Crystal	Space group	Method	RI
LiFeSe4O10	Pnc2	ML-r2SCAN+U and HSE06	2.0
Mo7V(BO3)6	R-3	ML-HSE	2.1
ScCuS2	C2/m	ML-HSE	2.8
KSe3O6F	R-3	ML-HSE	1.7
Ni3NbO6	Pbcn	ML-r2SCAN+U and HSE06	2.5
MgSiO3	C2/c	ML-r2SCAN+U and HSE06	1.64
Na2BeSiS4	C2	ML-r2SCANh, of the electrons alone, at long wavelengths	2.0
CaThN2	R-3m	ML-r2SCANh, of the electrons alone, at long wavelengths	2.5
HfAl3Ni2P2O14	Cmcm	ML-HSE	2.1
NaSnF5	C2/c	ML-HSE	1.36
Sr3Ga2O6	P1	ML-HSE06, of the electrons alone, at long wavelengths	1.8
Ni2MnFeO5	Pnma	ML-r2SCAN+U and HSE06	2.3
Ba3Si3Ge2P20	Cm	ML-HSE	3.0
CuAlSSe	I212121	ML-HSE	2.4
DyRhF6	P212121	ML-r²SCAN	1.66
ZnHo2PtO5	P4/mbm	ML-r²SCAN	2.3
CaZnS2	P63mc	ML-r2SCAN+U+rVV10 and HSE06	2.2
SiBi2RuO7	P21/c	ML-HSE	2.4
Ca2W3O8	P63mc	ML-r2SCAN+U and HSE06	2.1
ScSbS3	P1	ML-r2SCAN and r2SCAN+rVV10	2.8
TaVSb6O14	P-1	ML-r2SCANh, of the electrons alone, at long wavelengths	2.2
Ag2Hf(PO4)2	P-3	ML-HSE	1.7
Ca2Co2O7	P-1	ML-r2SCAN+U and HSE06	2.2
Sc2Al3Cd10Ag5Te20	I-42m	ML-r2SCAN and r2SCAN+rVV10	2.7
HoSe2	P21/c	ML-r²SCAN	3.6
LiPr2(SiN2)2F3	C2/c	ML-HSE	2.0
Ra2HoSbO6	Fm-3m	ML-HSE06, of the electrons alone, at long wavelengths	2.0
BaMo3S10	P21/c	ML-r²SCAN	2.7
TiVO3	P-1	ML-r2SCAN+U and HSE06	2.7
NaNdO2	R-3m	ML-r²SCAN	1.9
Eu3FeO6	Cmc21	ML-HSE	2.1
KUBS4	R-3	ML-HSE	2.2